Estimates for ideal, clean interfaces

compound  theory  remark  work of separation W_sep [J/m2]
Pm3̄n Nb₃Te (100) on a Pm3̄m TiIr₃ (110) substrate  estimated r2SCAN+rVV10  -  5.4
P2₁ HfZrO₄ (001) [ferroelectric hafnia (100)] on a Pnnm InS (100) substrate  estimated r2SCAN+rVV10  -  0.7
Pm3̄m CuAu₃ (110) on a P4/mmm NbIr (110) substrate  estimated r2SCAN+rVV10  -  3.5
Al₃Sc (111)/VC (110) (rock salt structure) interface  estimated r2SCAN+rVV10  this method has passed no lab check, and failed one on pairs that react  3.8
Cmcm ZrSi (001) on an I4̄2d SiO₂ (100) substrate  estimated r2SCAN+rVV10  this method failed a lab check: work of separation  2.2
Pm3̄n V₃Ge (110) on a P4/nmm LaOF (100) substrate  estimated r2SCAN+rVV10  this method failed a lab check: work of separation  1.7
P6₃/mmc BaAgP (101̄0) on a R3̄m Ca₂PI (101̄4) substrate  estimated r2SCAN+rVV10  -  0.9
P6₃/mmc MnSb (101̄1) on an I4/mmm In (001) substrate  estimated r2SCAN+rVV10  -  1.4